# Estimates from a network trained on simulations for possibly hypothetical materials

ErNaTeS6 in P312
functional: ML-HSE06
remark: 4f levels left out
predicted bandgap: 1.83 eV

CdBeS2 (cadmium beryllium sulfide) in P4_12_12
functional: ML-DD-r2SCANH
predicted bandgap: 4.07 eV

CuNi3O4 (copper nickel oxide) in P-1
functional: ML-HSE06
predicted bandgap: 2.96 eV

CaWO4 in Pbcn
functional: ML-HSE06
predicted bandgap: 5.36 eV

AgLaCaSeS2 in R3m
functional: ML-HSE06
predicted bandgap: 2.77 eV

Cs2BaNb2O7 (cesium barium niobium oxide) in P1
functional: ML-HSE06
predicted bandgap: 3.51 eV

La2TiScTe5 (lanthanum titanium scandium telluride) in Cmc2_1
functional: ML-HSE06
predicted bandgap: 0.58 eV

Mg2HgO3 (magnesium mercury oxide) in R-3m
functional: ML-HSE06
predicted bandgap: 3.01 eV

Sr2ZrNpSn3O12 in P21/c
functional: ML-GW (G0W0 from r2SCAN)
predicted bandgap: 3.03 eV

Ta3NaS6 (tantalum sodium sulfide) in P2_1/m
functional: ML-HSE06
predicted bandgap: 0.00 eV

Tl2ThSnS4 (thallium thorium tin sulfide) in P2/m
functional: ML-HSE06
predicted bandgap: 1.30 eV

Mg6MnS8 (magnesium manganese sulfide) in Fm-3m
functional: ML-HSE06
predicted bandgap: 1.58 eV

H26C23Br2N8O7 in C2/m
functional: ML-HSE06
predicted bandgap: 3.00 eV

Cu2HfS3 (copper hafnium sulfide) in P2_1/m
functional: ML-HSE06
predicted bandgap: 1.41 eV

HfV2O7 in Pa-3
functional: ML-DD-RSH-CAM with spin-orbit coupling
predicted bandgap: 5.87 eV

KCoI3 (potassium cobalt iodide) in Pna2_1
functional: ML-HSE06
predicted bandgap: 3.25 eV

Lu3SiSe2 in Immm
functional: ML-HSE06
predicted bandgap: 0.00 eV

Sn5TeSeS3 in P1
functional: ML-HSE06
predicted bandgap: 1.00 eV

SrTi2SnO6 in P4/mmm
functional: ML-HSE06
predicted bandgap: 2.01 eV

ThAs8O18 in C2/c
functional: ML-HSE06
predicted bandgap: 5.34 eV

Na2La2SB3O9 in P2_1/c
functional: ML-HSE06
predicted bandgap: 3.03 eV

MgHf3Zr4Ag8 intermetallic in R-3m
functional: ML-HSE06
predicted bandgap: 0.00 eV

Mg2CaH6O6 in P2/m
functional: ML-HSE06
predicted bandgap: 6.43 eV

ZrTi2O6 (zirconium titanium oxide) in Pca2_1
functional: ML-DD-RSH-CAM with spin-orbit coupling
predicted bandgap: 5.25 eV

EuMg3B8Cl32 in P1
functional: ML-HSE06
predicted bandgap: 4.09 eV

Cd2In2Al7B9 (cadmium indium aluminum boride) in Imm2
functional: ML-HSE06
predicted bandgap: 0.00 eV

(C3O)Ga(C5O2)F5·2H2O in Pc
functional: ML-HSE06
predicted bandgap: 5.32 eV

Hf2S5 (hafnium sulfide) in P2_1/m
functional: ML-HSE06
predicted bandgap: 1.87 eV

Tl8SiSn3F24 in P-1
functional: ML-HSE06
predicted bandgap: 5.14 eV

RbAmO5C in P6_3/mmc
functional: ML-HSE06
predicted bandgap: 3.43 eV

Li4NaGe3Br10Cl in P-1
functional: ML-HSE06
predicted bandgap: 3.50 eV

LuOH in P21/c
functional: ML-HSE06
predicted bandgap: 4.75 eV